Surrogate-model predictions for real and hypothetical materials (not first-principles results).

According to ML-RPBE, the (111) surface of CaZnAlSbO6 (P42/n) has an adsorption energy of H by RPBE of -0.85 eV.

At the ML-BEEF-vdW, on RPBE's structures level, the (110) face of calcium zinc carbide Ca3Zn2C (P4_132, #213) shows an adsorption energy of N by BEEF-vdW of -1.10 eV.

At the ML model of the study of adsorption in HSE06+D4 (starting from r²SCAN's structures) level, the (111) face of Mg-Sn compound MgSn3 (P4_2/mnm, #136) shows an adsorption energy of H by HSE06+D4 of 0.23 eV.

According to ML-r2SCAN meta-GGA, the (011) SbWZr surface (Imma, #74) has an adsorption energy of H by r2SCAN of -0.91 eV.

According to an ML model of the study of adsorption in HSE06+D4 (starting from r²SCAN's structures), the (110) face of iridium tin germanide Ir9SnGe2 (P4/mmm, #123) has an adsorption energy of CH3 by HSE06+D4 of 0.21 eV.

At the ML-RPBE level, the (0001) surface of Ti3AlN2 (P63/mmc) shows an adsorption energy of CO by RPBE of -2.58 eV.

According to ML-r2SCAN meta-GGA, the (111) face of Pt-Pb-Mg compound PtPbMg (F-43m, #216) has an adsorption energy of S by r2SCAN of -1.07 eV.

At the ML-BEEF-vdW, on RPBE's structures level, the (111) face of tantalum iron silicide Ta4FeSi3 (I4/mcm, #140) shows an adsorption energy of OH by BEEF-vdW of -1.61 eV.

At the ML-RPBE level, the (111) face of Ni-Pt compound Ni3Pt13 (Im-3m, #229) shows an adsorption energy of OH by RPBE of 0.55 eV.

At the ML-RPBE level, the (001) face of holmium tin selenide Ho2SnSe (I4_1/amd, #141) shows an adsorption energy of OH by RPBE of -0.75 eV.

According to an ML model of the study of adsorption in HSE06 (starting from r²SCAN's structures), the (010) surface of Gd3Al4Co27Si8 (Cm) has an adsorption energy of S by HSE06 of -2.70 eV.

At the ML model of the study of adsorption in HSE06 (starting from r²SCAN+rVV10's structures) level, the (0001) face of magnesium oxide Mg2O3 (R3m, #160) shows an adsorption energy of H by HSE06 of -0.85 eV.